Learned estimates of DFT results (not first-principles results).

Q: What does ML-r²SCAN+rVV10 give for ScInSnCl6 in P312, No. 149?
A: The estimated E_g (with SOC) is 2.71 eV.

Q: What does ML-DFT (r2SCAN) give for La2MnPt4Sn3 in P-4m2, No. 115?
A: The estimated E_g (with SOC) is 0.00 eV.

Task: estimate the ML-DFT (r2SCAN) result for Ta6PtRh in Amm2, No. 38.
Answer: estimated E_g (with SOC) 0.00 eV

Q: What does ML-r²SCAN+rVV10 give for Cs5Na5As4I4 in Cc?
A: The estimated E_g (with SOC) is 1.05 eV.